At the ML-r2SCAN meta-GGA level, AlPt3 (space group No. 139) shows an elastic shear modulus of 90 GPa.
At the ML-r2SCAN meta-GGA level, RhRuSi (space group No. 216) shows an elastic shear modulus of 57 GPa.